These calculated values have been blurred a little, so none is exact.

The entry for a SrFI/WSe2 heterobilayer (remark: this method failed a lab check: barrier for holes) records the approximate r²SCAN+rVV10 with HSE06 band edges valence-band edge of WSe2 above that of SrFI as about 2.3 eV.
The approximate r²SCAN+rVV10 with HSE06 band edges valence-band edge of MoTeSe above that of PtSeS for a PtSeS/MoTeSe heterobilayer (remark: this method failed a lab check: barrier for holes) is about 0.99 eV.
In this work, the valence-band edge of PtTeSe above that of WSeTe for a WSeTe/PtTeSe heterobilayer (remark: unreliable, as it has next to no gap; this method failed a lab check: barrier for holes) at the approximate r²SCAN+rVV10 with HSE06 band edges level is about -0.5 eV.
Next is a SnO/HfSeS heterobilayer (remark: this method failed a lab check: barrier for holes), where approximate r²SCAN+rVV10 with HSE06 band edges puts the valence-band edge of HfSeS above that of SnO at 0.3 eV.
For GaS on PbFI (remark: this method failed a lab check: barrier for holes), the valence-band edge of PbFI above that of GaS at the approximate r²SCAN+rVV10 with HSE06 band edges level of theory is about -0.2 eV.
Question: For a GaGeTe/phosphorene heterobilayer (remark: this method failed a lab check: barrier for holes), what is the valence-band edge of phosphorene above that of GaGeTe in approximate r²SCAN+rVV10 with HSE06 band edges? Answer: -0.29 eV.
The short answer is that the approximate r²SCAN+rVV10 with HSE06 band edges valence-band edge of Mo0.25W0.75S2 above that of GaSe for a GaSe/MoxW1−xS2 (x = 0.25) heterobilayer (remark: this method failed a lab check: barrier for holes) is about 0.1 eV.
What does approximate r²SCAN+rVV10 with HSE06 band edges give for the valence-band edge of TiNBr above that of MgI2 of a MgI2/TiNBr heterobilayer (remark: this method failed a lab check: barrier for holes)? about 0.10 eV.
The valence-band edge of BiI3 above that of ZrNBr that approximate r²SCAN+rVV10 with HSE06 band edges assigns to a ZrNBr/BiI3 heterobilayer (remark: this method failed a lab check: barrier for holes) is -0.5 eV.
In the case of MoTeS on PtSSe (remark: this method failed a lab check: barrier for holes), the valence-band edge of PtSSe above that of MoTeS from approximate r²SCAN+rVV10 with HSE06 band edges is 0.4 eV.
When a HfSeS/MoTe2 heterobilayer (remark: this method failed a lab check: barrier for holes) is treated with approximate r²SCAN+rVV10 with HSE06 band edges, the valence-band edge of MoTe2 above that of HfSeS is about 1.4 eV.
